Surrogate-model predictions

PdCoO2(01-15) on TiO2(100) [P4_2/mnm] by ML-estimated r²SCAN+rVV10 (remark: this method failed a lab check: work of separation) → work of separation 1.26 J/m²
Ti(10-11) on Y2BiO2(103) by ML-estimated r²SCAN+rVV10 → work of separation 2.51 J/m²
Bi(0001) on LaNbO4(010) by ML-estimated r²SCAN+rVV10 (remark: this method failed a lab check: work of separation) → work of separation 0.35 J/m²
Re(0001) coating on AlN(10−10) by ML-estimated r²SCAN+rVV10 (remark: this method failed its lab check) → work of separation 2.82 J/m²
Ca3PN(100) on PbBr2(100) by ML-estimated r²SCAN+rVV10 → work of separation 1.55 J/m²
Ni(111) on TiC(001) (rock salt structure) by ML-estimated r²SCAN+rVV10 (remark: this method has passed no lab check, and failed one on pairs that react) → work of separation 3.42 J/m²
P63/mmc Ta4AlC3(0001) on R-3m B13C2(01-15) by ML-estimated r²SCAN+rVV10 → work of separation 4.47 J/m²
WN(0001) on Al2Ge2O7(110) by ML-estimated r²SCAN+rVV10 (remark: this method failed a lab check: work of separation) → work of separation 2.06 J/m²
rhombohedral CuAlO2(01-12) on CrN(100) by ML-estimated r²SCAN+rVV10 → work of separation 2.69 J/m²
Co2FeAl(110) on CuAu(001) by ML-estimated r²SCAN+rVV10 → work of separation 3.66 J/m²
Fd-3m LiGa(110) on Imma Zn2SnO4(001) [spinel (100)] by ML-estimated r²SCAN+rVV10 (remark: this method failed a lab check: work of separation) → work of separation 1.82 J/m²
ZnSiO3(110) on AlTaO4(010) by ML-estimated r²SCAN+rVV10 → work of separation 1.07 J/m²
MgO2H2(0001) on KErS2(0001) by ML-estimated r²SCAN+rVV10 → work of separation 0.3 J/m²
BaPd(111) on Yb(100) by ML-estimated r²SCAN+rVV10 → work of separation 1.52 J/m²
V3Sb(111) on SrGa2Te4(110) by ML-estimated r²SCAN+rVV10 (remark: this method failed a lab check: work of separation) → work of separation 2.55 J/m²
Cu3Au(110) on Sr2PdO3(101) by ML-estimated r²SCAN+rVV10 (remark: this method failed a lab check: work of separation) → work of separation 1.56 J/m²